Estimates for ideal, clean interfaces

{"formula": "film of Pmmn Cu3Al(100) on Im-3m niobium(100)", "xc": "estimated r²SCAN+rVV10", "work of separation [J/m²]": 3.44}
{"formula": "film of P2/c scandium niobate (010) on Pmc2_1 AlGaN2(010) [wurtzite (10-10)]", "xc": "estimated r²SCAN+rVV10", "work of separation [J/m²]": 1.92}
{"formula": "Cmcm TiSi2(010) on F-43m ZnTe(110)", "xc": "estimated r²SCAN+rVV10", "remark": "this method failed a lab check: work of separation", "work of separation [J/m²]": 1.24}
{"formula": "yttrium(0001) bonded to PdCoO2(01−12)", "xc": "estimated r²SCAN+rVV10", "remark": "this method has passed no lab check, and failed one on pairs that react", "work of separation [J/m²]": 3.94}
{"formula": "film of P4/mmm CoPt(001) on P6_222 niobium disilicide (10-11)", "xc": "estimated r²SCAN+rVV10", "work of separation [J/m²]": 4.43}
{"formula": "film of F-43m cadmium selenide (110) on Pnma magnesium tetraboride (101)", "xc": "estimated r²SCAN+rVV10", "work of separation [J/m²]": 1.36}
{"formula": "film of Fd-3m YIr2(100) on Pm-3m YPd3(100)", "xc": "estimated r²SCAN+rVV10", "work of separation [J/m²]": 3.44}
{"formula": "film of Fd-3m ZrW2(100) on Pnnm copper diselenide (010)", "xc": "estimated r²SCAN+rVV10", "work of separation [J/m²]": 4.24}
{"formula": "film of R-3m bismuth selenide (0001) on Pnma neodymium gallate (110)", "xc": "estimated r²SCAN+rVV10", "work of separation [J/m²]": 0.39}
{"formula": "film of I4/mmm titanium trialuminide (101) on P2_1/c lanthanum oxyorthosilicate (10-1)", "xc": "estimated r²SCAN+rVV10", "remark": "this method failed a lab check: work of separation", "work of separation [J/m²]": 1.43}
{"formula": "film of P4/nmm thorium oxyselenide (001) on R-3m NaHoS2(10-14)", "xc": "estimated r²SCAN+rVV10", "work of separation [J/m²]": 0.62}
{"formula": "Ir(001) on ZrSi(111) (FeB structure)", "xc": "estimated r²SCAN+rVV10", "remark": "this method has passed no lab check, and failed one on pairs that react", "work of separation [J/m²]": 5.02}